Neural-network predictions for materials that may not exist (not simulated directly):

Y16ZrSc7Ag42Rh6 (C2/m) by ML-r2SCAN, from the Fermi surface → direction-averaged plasma frequency 2.56 eV